# Estimates from a network trained on simulations

When a film of hexagonal SrAs (10-10) on cubic C (111) is calculated with ML-r²SCAN+rVV10, the interfacial dipole energy is -3.06 eV. We ran ML-r²SCAN+rVV10 on Pm-3m ZrRh3(100) on Fd-3m Ge(100) and found that its interfacial dipole energy is 0.29 eV. We ran ML-r²SCAN+rVV10 on a film of orthorhombic ScAlN2 (010) [wurtzite (10-10)] on tetragonal GeO2 (110) and found that its interfacial dipole energy is -2.73 eV. We ran ML-r²SCAN+rVV10 on a film of rhombohedral Ga2O3 (0001) on tetragonal WO3 (001) and found that its interfacial dipole energy is 0.18 eV.